Machine-learning estimates, not calculations

formula & method & remark & result \\
\hline
Ti(0001) in contact with YAlO₃(100) & estimated r2SCAN+rVV10 & this method failed a lab check: a work of adhesion's change between two substrates & interfacial cleavage energy 2.5 J m⁻² \\
Cu₂GeTe₃(010)/rhombohedral GeTe(112̄0) & estimated r2SCAN+rVV10 & this method failed a lab check: work of separation & work of separation (WoS) 0.7 J m⁻² \\
Li₂PdO₂(001)/Ba₃P₄(010) & estimated r2SCAN+rVV10 & - & work of separation (WoS) 0.75 J m⁻² \\
P63/mcm Nb5N6(10-12) on Pnma Ca2GeO4(100) & estimated r2SCAN+rVV10 & this method failed a lab check: work of separation & work of separation (WoS) 1.45 J m⁻² \\